# Machine-learning estimates for known or invented materials (not first-principles results)

- AgBSe2 (space group P-4m2, no. 115), T = 300 K: ML-r2SCAN+rVV10 isotope-pure lattice thermal conductivity (LTC) 1.7 W/m-K
- ThTe3 (space group P21/m), at 300 K: ML-r2SCAN+rVV10 isotope-pure lattice thermal conductivity (LTC) 1.9 W/m-K
- Sn3Mg3Th2Sr2P10 (space group Pmc2_1, no. 26), temperature: 300: ML-r2SCAN+rVV10 average lattice thermal conductivity κL at 300 K without isotope scattering (Boltzmann transport equation, r2SCAN) 2.5 W/m-K
- InCaCsS3 (space group Cmme, no. 67), T = 300 K: ML-r2SCAN+rVV10 isotope-pure lattice thermal conductivity (LTC) 1.6 W/m-K
- In12Ga11Si2P23 (space group Pm), temperature: 300: ML-r2SCAN+rVV10 average lattice thermal conductivity κL at 300 K without isotope scattering (Boltzmann transport equation, r2SCAN) 18 W/m-K
- SnCa3S4 (space group P4/mmm, no. 123): ML-r2SCAN+rVV10 average lattice thermal conductivity κL at 300 K without isotope scattering (Boltzmann transport equation, r2SCAN) 4 W/m-K
- Ba2NiB2O6 (space group C2/m, no. 12), T = 300 K: ML-r2SCAN+U isotope-pure lattice thermal conductivity (LTC) 3.2 W/m-K
- Ra6Zn3Te3Mo2O20 (space group C2), at 300 K: ML-DFT-r2SCAN isotope-pure lattice thermal conductivity (LTC) 1.2 W/m-K
- ordered CaSnAs1.5P0.5 (space group C2, no. 5): ML-DFT-r2SCAN average lattice thermal conductivity κL at 300 K without isotope scattering (Boltzmann transport equation, r2SCAN) 1.1 W/m-K
- SnHfO4 (space group Pc, no. 7): ML-DFT-r2SCAN average lattice thermal conductivity κL at 300 K without isotope scattering (Boltzmann transport equation, r2SCAN) 9 W/m-K
- Pb7TiS16 (space group P622, no. 177): ML-DFT-r2SCAN average lattice thermal conductivity κL at 300 K without isotope scattering (Boltzmann transport equation, r2SCAN) 0.7 W/m-K
- PbK2OTe (space group P-1, no. 2), T = 300 K: ML-r2SCAN+U isotope-pure lattice thermal conductivity (LTC) 0.8 W/m-K